According to ML-r2SCAN+rVV10 with HSE06 band edges, the cubic DyH<sub>2</sub>(110)/orthorhombic BaTiO<sub>3</sub>(010) interface (remark: this method failed a lab check; 4f levels left out) has an electron barrier of 0.13 eV.
At the ML-r2SCAN+rVV10 with HSE06 band edges level, the cubic TaN(100)/cubic CrN(100) interface (remark: this method failed a lab check) shows an electron barrier of 0.34 eV.
At the ML-r2SCAN+rVV10 with HSE06 band edges level, the trigonal ZrTe<sub>2</sub>(0001)/tetragonal ThCl<sub>4</sub>(101) interface (remark: this method failed a lab check) shows an electron barrier of 1.63 eV.
At the ML-r2SCAN+rVV10 with HSE06 band edges level, the tetragonal RuO<sub>2</sub>(100)/rhombohedral Sb<sub>2</sub>Te<sub>2</sub>Se(0001) interface (remark: this method failed a lab check) shows an electron barrier of 0.26 eV.
At the ML-r2SCAN+rVV10 with HSE06 band edges level, Pmmn CuTe(001) on Pm-3m BaZrO3(100) (remark: this method failed a lab check) shows an electron barrier of 3.21 eV.
At the ML-r2SCAN+rVV10 with HSE06 band edges level, Pnma Ru2Si(001) on Pnma YFeO3(001) (remark: this method failed a lab check) shows an electron barrier of 1.07 eV.
At the ML-r2SCAN+rVV10 with HSE06 band edges level, the cubic ScPt<sub>3</sub>(100)/rhombohedral Bi<sub>2</sub>Te<sub>2</sub>S(0001) interface (remark: this method failed a lab check) shows an electron barrier of -0.63 eV.
At the ML-r2SCAN+rVV10 with HSE06 band edges level, the tetragonal CrO<sub>2</sub>(100)/cubic LiF(100) interface (remark: this method failed a lab check) shows an electron barrier of 5.58 eV.
At the ML-r2SCAN+rVV10 with HSE06 band edges level, the cubic Au(111)/tetragonal BaO<sub>2</sub>(001) interface, coincidence cell 2 (remark: this method failed a lab check) shows an electron barrier of 2.58 eV.
According to ML-r2SCAN+rVV10 with HSE06 band edges, the tetragonal Ti<sub>5</sub>Te<sub>4</sub>(100)/rhombohedral B<sub>6</sub>P(0001) interface (remark: this method failed a lab check) has an electron barrier of 1.00 eV.
According to ML-r2SCAN+rVV10 with HSE06 band edges, the orthorhombic Cu<sub>3</sub>Sn(001)/cubic GaSb(111)A interface (remark: this method failed a lab check) has an electron barrier of 0.57 eV.
At the ML-r2SCAN+rVV10 with HSE06 band edges level, the cubic Nb<sub>3</sub>Ge(100)/rhombohedral GeTe(11-20) interface (remark: this method failed a lab check) shows an electron barrier of 0.61 eV.
According to ML-r2SCAN+rVV10 with HSE06 band edges, the cubic ZrN(100)/orthorhombic BiVO<sub>4</sub>(010) interface (remark: this method failed a lab check) has an electron barrier of 0.31 eV.
At the ML-r2SCAN+rVV10 with HSE06 band edges level, the cubic Ti<sub>3</sub>AlC(100)/rhombohedral MoS<sub>2</sub>(0001) interface (remark: this method failed a lab check) shows an electron barrier of 0.59 eV.
At the ML-r2SCAN+rVV10 with HSE06 band edges level, the cubic PtAl(110)/cubic PbSe(100) interface (remark: this method failed a lab check) shows an electron barrier of -0.09 eV.
At the ML-r2SCAN+rVV10 with HSE06 band edges level, Fm-3m Pt(111) on R-3m TlBiS2(10-14) (remark: this method failed a lab check) shows an electron barrier of -0.18 eV.
According to ML-r2SCAN+rVV10 with HSE06 band edges, Fm-3m TiC(100) on I-42d CuAlSe2(110), fit 3 (remark: this method failed a lab check) has an electron barrier of 1.41 eV.
According to ML-r2SCAN+rVV10 with HSE06 band edges, the cubic Ag(111)/cubic SrSe(100) interface (remark: this method failed a lab check) has an electron barrier of 0.95 eV.
At the ML-r2SCAN+rVV10 with HSE06 band edges level, the cubic NbN(100)/rhombohedral Ga<sub>7</sub>Te<sub>10</sub>(01-12) interface (remark: this method failed a lab check) shows an electron barrier of 0.85 eV.
According to ML-r2SCAN+rVV10 with HSE06 band edges, the tetragonal TaRu(101)/rhombohedral RbSmS<sub>2</sub>(0001) interface (remark: this method failed a lab check; 4f levels left out) has an electron barrier of 2.83 eV.
According to ML-r2SCAN+rVV10 with HSE06 band edges, the hexagonal MgB<sub>2</sub>(10-11)/tetragonal BaHfN<sub>2</sub>(001) interface (remark: this method failed a lab check) has an electron barrier of 0.90 eV.
At the ML-r2SCAN+rVV10 with HSE06 band edges level, Pmmn Cu3Al(001) on R-3 TiNb3O6(11-20) (remark: this method failed a lab check) shows an electron barrier of 0.52 eV.
According to ML-r2SCAN+rVV10 with HSE06 band edges, the cubic SrPd<sub>2</sub>(111)/cubic NaCl(100) interface (remark: this method failed a lab check) has an electron barrier of 1.24 eV.
At the ML-r2SCAN+rVV10 with HSE06 band edges level, Pm-3m TiRu(100) on R-3c Ga2O3(0001) (remark: this method failed a lab check) shows an electron barrier of 0.49 eV.
According to ML-r2SCAN+rVV10 with HSE06 band edges, the cubic HfRu(110)/monoclinic As<sub>2</sub>Se<sub>3</sub>(010) interface (remark: this method failed a lab check) has an electron barrier of 1.20 eV.
At the ML-r2SCAN+rVV10 with HSE06 band edges level, Pnma TiB(101) on Cmce LaOS(111) (remark: this method failed a lab check) shows an electron barrier of 1.08 eV.
According to ML-r2SCAN+rVV10 with HSE06 band edges, the cubic Pt(100)/hexagonal Zr<sub>2</sub>N<sub>2</sub>S(10-10) interface (remark: this method failed a lab check) has an electron barrier of 0.49 eV.
At the ML-r2SCAN+rVV10 with HSE06 band edges level, the cubic Al(100)/SiO<sub>2</sub>(001) [I-42d] interface (remark: this method failed a lab check) shows an electron barrier of 2.81 eV.
According to ML-r2SCAN+rVV10 with HSE06 band edges, the cubic ZrB<sub>12</sub>(100)/tetragonal CuInSe<sub>2</sub>(101) interface (remark: this method failed a lab check) has an electron barrier of -0.01 eV.
According to ML-r2SCAN+rVV10 with HSE06 band edges, the cubic VIr<sub>3</sub>(100)/cubic Cu<sub>2</sub>O(110) interface (remark: this method failed a lab check) has an electron barrier of 0.83 eV.
At the ML-r2SCAN+rVV10 with HSE06 band edges level, the cubic Nb<sub>3</sub>Au(111)/cubic RuTe<sub>2</sub>(110) interface (remark: this method failed a lab check) shows an electron barrier of -0.34 eV.
At the ML-r2SCAN+rVV10 with HSE06 band edges level, the cubic Bi<sub>2</sub>Ru<sub>2</sub>O<sub>7</sub>(111)/trigonal PtS<sub>2</sub>(0001) interface (remark: this method failed a lab check) shows an electron barrier of 0.31 eV.